Properties predicted by machine learning for materials that may not exist (not calculations):

We ran ML-r2SCAN+rVV10 with HSE06 band edges on the cubic ZrN(100)/Sc$_{2}$Ge$_{2}$O$_{7}$(110) (C2/m) interface (remark: this method failed a lab check) and found that its p-SBH is 5.07 eV. We ran ML-r2SCAN+rVV10 with HSE06 band edges on the tetragonal NbAs(101)/trirutile MgSb$_{2}$O$_{6}$(101) interface (remark: this method failed a lab check) and found that its p-SBH is 3.19 eV. We ran ML-r2SCAN+rVV10 with HSE06 band edges on Pa-3 PdAs2(100) on Pm-3m KZnF3(100) (remark: this method failed a lab check) and found that its p-SBH is 2.81 eV. We ran ML-r2SCAN+rVV10 with HSE06 band edges on the cubic Laves phase ScNi$_{2}$(111)/rhombohedral RbNdS$_{2}$(10$\bar{1}$4) interface (remark: this method failed a lab check; 4f levels left out) and found that its p-SBH is 2.67 eV. We ran ML-r2SCAN+rVV10 with HSE06 band edges on the L12 VIr$_{3}$(100)/cubic CaO(100) interface (remark: this method failed a lab check) and found that its p-SBH is 3.80 eV. When the tetragonal Zr$_{9}$S$_{2}$(001)/hexagonal BN(0001) interface is calculated with ML-r2SCAN+rVV10 with HSE06 band edges (remark: this method failed a lab check), the p-SBH is 3.73 eV. We ran ML-r2SCAN+rVV10 with HSE06 band edges on the cubic YB$_{6}$(110)/cubic CdF$_{2}$(110) interface, coincidence cell 2 (remark: this method failed a lab check) and found that its p-SBH is 5.34 eV. We ran ML-r2SCAN+rVV10 with HSE06 band edges on the α-Al(100)/cubic GaP(110) interface (remark: this method failed a lab check) and found that its p-SBH is 1.02 eV. We ran ML-r2SCAN+rVV10 with HSE06 band edges on the hexagonal Ru(10$\bar{1}$0)/cubic BaSe(100) interface (remark: this method failed a lab check) and found that its p-SBH is 2.17 eV. When the trigonal Sb$_{2}$Te(0001)/zinc-blende BeTe(110) interface is calculated with ML-r2SCAN+rVV10 with HSE06 band edges (remark: this method failed a lab check), the p-SBH is 1.03 eV. We ran ML-r2SCAN+rVV10 with HSE06 band edges on the orthorhombic IrSi(011)/rhombohedral Bi$_{2}$Te$_{3}$(0001) interface (remark: this method failed a lab check) and found that its p-SBH is 0.90 eV. We ran ML-r2SCAN+rVV10 with HSE06 band edges on the δ-Ni$_{2}$Si(101)/cubic RbH(100) interface (remark: this method failed a lab check) and found that its p-SBH is 3.03 eV. We ran ML-r2SCAN+rVV10 with HSE06 band edges on I41/amd Sn(100) on Pnma SrY2O4(001) (remark: this method failed a lab check) and found that its p-SBH is 3.52 eV. When the tetragonal MoO$_{2}$(100)/orthorhombic Ca$_{3}$VN$_{3}$(010) interface is calculated with ML-r2SCAN+rVV10 with HSE06 band edges (remark: this method failed a lab check), the p-SBH is 0.46 eV. When the hexagonal LaCu$_{2}$(0001)/ferroelectric orthorhombic ZrO$_{2}$(100) interface is calculated with ML-r2SCAN+rVV10 with HSE06 band edges (remark: this method failed a lab check), the p-SBH is 4.62 eV. We ran ML-r2SCAN+rVV10 with HSE06 band edges on the cubic AuZn(100)/triclinic Nb$_{2}$Se$_{9}$(001) interface (remark: this method failed a lab check) and found that its p-SBH is 0.68 eV. When the fcc Pt(111)/cubic BeS(110) interface is calculated with ML-r2SCAN+rVV10 with HSE06 band edges (remark: this method failed a lab check), the p-SBH is 2.18 eV. We ran ML-r2SCAN+rVV10 with HSE06 band edges on the cubic TiN(100)/rhombohedral MgAl$_{2}$Se$_{4}$(0001) interface (remark: this method failed a lab check) and found that its p-SBH is 2.15 eV. We ran ML-r2SCAN+rVV10 with HSE06 band edges on P6/mmm YGa2(11-20) on Ia-3d Y3Al5O12(100) (remark: this method failed a lab check) and found that its p-SBH is 4.79 eV. When the tetragonal Ni$_{2}$B(101)/cubic Pr$_{2}$O$_{3}$(100) interface is calculated with ML-r2SCAN+rVV10 with HSE06 band edges (remark: this method failed a lab check; 4f levels left out), the p-SBH is 2.95 eV. When the cubic AuZn(110)/cubic Si(110) interface is calculated with ML-r2SCAN+rVV10 with HSE06 band edges (remark: this method failed a lab check), the p-SBH is 0.49 eV. We ran ML-r2SCAN+rVV10 with HSE06 band edges on the cubic Ir(100)/cubic SrTe(100) interface (remark: this method failed a lab check) and found that its p-SBH is 1.56 eV. We ran ML-r2SCAN+rVV10 with HSE06 band edges on the orthorhombic V$_{3}$B$_{4}$(001)/SiO$_{2}$(100) (P4$_{1}$2$_{1}$2) interface (remark: this method failed a lab check) and found that its p-SBH is 4.67 eV. We ran ML-r2SCAN+rVV10 with HSE06 band edges on the α-Ta(100)/orthorhombic Sr$_{3}$As$_{4}$(010) interface (remark: this method failed a lab check) and found that its p-SBH is 0.71 eV. We ran ML-r2SCAN+rVV10 with HSE06 band edges on the hexagonal LaZn$_{5}$(10$\bar{1}$0)/defect chalcopyrite ZnAl$_{2}$Se$_{4}$(001) interface (remark: this method failed a lab check) and found that its p-SBH is 2.00 eV. When the marcasite-type NiSb$_{2}$(101)/tetragonal Bi$_{2}$O$_{2}$Se(101) interface is calculated with ML-r2SCAN+rVV10 with HSE06 band edges (remark: this method failed a lab check), the p-SBH is 1.05 eV. We ran ML-r2SCAN+rVV10 with HSE06 band edges on the cubic YH$_{2}$(110)/tetragonal ThOTe(001) interface (remark: this method failed a lab check) and found that its p-SBH is 0.94 eV. We ran ML-r2SCAN+rVV10 with HSE06 band edges on the TiSi$_{2}$(010) (Cmcm)/PbFCl-type LaSF(001) interface (remark: this method failed a lab check) and found that its p-SBH is 2.52 eV. We ran ML-r2SCAN+rVV10 with HSE06 band edges on the perovskite Ti$_{3}$AlN(100)/tetragonal Cu$_{2}$CdSiTe$_{4}$(103) interface (remark: this method failed a lab check) and found that its p-SBH is 0.53 eV. We ran ML-r2SCAN+rVV10 with HSE06 band edges on the trigonal Sb$_{2}$Te(0001)/trigonal CaMg$_{2}$Bi$_{2}$(0001) interface (remark: this method failed a lab check) and found that its p-SBH is -0.40 eV. When the delafossite PtCoO$_{2}$(0001)/cubic La$_{2}$Hf$_{2}$O$_{7}$(110) interface is calculated with ML-r2SCAN+rVV10 with HSE06 band edges (remark: this method failed a lab check), the p-SBH is 3.09 eV. When the hexagonal Zr(0001)/L-Mg$_{2}$NF(001) interface, coincidence cell 3 is calculated with ML-r2SCAN+rVV10 with HSE06 band edges (remark: this method failed a lab check), the p-SBH is 2.84 eV.